In0.1875Al0.8125N/In0.5625Ga0.4375N on GaN(0001)
functional: ML-HSE06 + spin-orbit coupling
remark: this method failed a lab check
ΔE_v (first layer relative to the second layer): -0.77 eV

In0.1875Al0.125Ga0.6875Sb/InxAl1−xAs (x = 0.25) on a (110) InAs0.8125Sb0.1875 substrate
functional: ML-HSE06 + spin-orbit coupling
remark: this method failed a lab check
ΔE_v (first layer relative to the second layer): 0.71 eV

AlP/In0.125Al0.125Ga0.75P on a (001) GaP substrate
functional: ML-HSE06 + spin-orbit coupling
remark: this method failed a lab check
ΔE_v (first layer relative to the second layer): -0.59 eV

In0.4375Ga0.5625As/In0.25Al0.75As0.375P0.625 on GaAs(001)
functional: ML-HSE06 + spin-orbit coupling
remark: this method failed a lab check
ΔE_v (first layer relative to the second layer): 0.82 eV

In0.4375Al0.5625As/In0.3125Al0.5625Ga0.125P on GaAs0.125P0.875(001)
functional: ML-HSE06 + spin-orbit coupling
remark: this method failed a lab check
ΔE_v (first layer relative to the second layer): 0.74 eV

InxAl1−xP (x = 0.375)/Zn0.9375Mg0.0625S0.75Te0.25 on a (001) GaP substrate
functional: ML-HSE06 + spin-orbit coupling
remark: this method failed a lab check
ΔE_v (first layer relative to the second layer): -0.03 eV

AlAs1−xSbx (x = 0.9375)/In0.375Al0.625As0.4375Sb0.5625 on a (001) In0.5Al0.5As0.5625P0.4375 substrate
functional: ML-HSE06 + spin-orbit coupling
remark: this method failed a lab check
ΔE_v (first layer relative to the second layer): 0.07 eV

Ge0.9375Sn0.0625/ZnSe0.9375Te0.0625 on GaAs(110)
functional: ML-HSE06 + spin-orbit coupling
remark: this method failed a lab check
ΔE_v (first layer relative to the second layer): 1.55 eV

In0.3125Al0.6875As/Cd0.8125Mg0.1875S0.8125Te0.1875 on In0.3Ga0.7As(110)
functional: ML-HSE06 + spin-orbit coupling
remark: this method failed a lab check
ΔE_v (first layer relative to the second layer): 0.64 eV

GaAs1−xSbx (x = 0.3125)/InxAl1−xAs (x = 0.875) on a (001) GaAs substrate
functional: ML-HSE06 + spin-orbit coupling
remark: this method failed a lab check
ΔE_v (first layer relative to the second layer): 0.23 eV

GaAs1−xPx (x = 0.6875)/InxAl1−xP (x = 0.125) on a (001) AlAs substrate
functional: ML-HSE06 + spin-orbit coupling
remark: this method failed a lab check
ΔE_v (first layer relative to the second layer): 0.66 eV

InxGa1−xAs (x = 0.875)/HgxZn1−xS (x = 0.5) on a (110) InP substrate
functional: ML-HSE06 + spin-orbit coupling
remark: this method failed a lab check
ΔE_v (first layer relative to the second layer): 0.95 eV

In0.6875Ga0.3125P/InAs0.5Sb0.5 on AlSb(001)
functional: ML-HSE06 + spin-orbit coupling
remark: this method failed a lab check
ΔE_v (first layer relative to the second layer): -0.50 eV

InxGa1−xAs (x = 0.4375)/InxAl1−xAs (x = 0.9375) on a (110) GaAs substrate
functional: ML-HSE06 + spin-orbit coupling
remark: this method failed a lab check
ΔE_v (first layer relative to the second layer): -0.17 eV

In0.0625Al0.875Ga0.0625As/Ge on GaAs(001)
functional: ML-HSE06 + spin-orbit coupling
remark: this method failed a lab check
ΔE_v (first layer relative to the second layer): -1.10 eV

GaP/InxAl1−xAs (x = 0.25) on a (001) InP substrate
functional: ML-HSE06 + spin-orbit coupling
remark: this method failed a lab check
ΔE_v (first layer relative to the second layer): 0.30 eV